# Values estimated by a neural network for known or invented materials (not calculations)

With ML-r²SCAN+rVV10, we obtain for SnRuBa (space group P2₁/c, monoclinic) a net moment of 0.001 μB per atom.

Calculations on Ti7Nb7Si8 (space group Pm) with ML-r²SCAN yield a net moment of 0.001 μB per atom.